Output of a DFT surrogate for possibly hypothetical materials (not calculations).

trigonal InTe8Ti6 [P-3] was studied in ML-r²SCAN, where its resistivity times mean free path equals 56.0 ×10⁻¹⁶ Ω m².
orthorhombic Al2BaMgMnTe6 [Cmcm] was studied in ML-r²SCAN, where its highest longitudinal phonon frequency at gamma equals 356 cm-1.